Estimates from a network trained on simulations (not first-principles results):

We ran ML-DFT-r2SCAN on ZnCdBr₄Cl₁₆ (#4) and found that its vibrational free energy (200 K) is -3 meV/atom.
We ran ML-DFT-r2SCAN on CdRhF₆ (#148) and found that its vibrational free energy (200 K) is 32 meV/atom.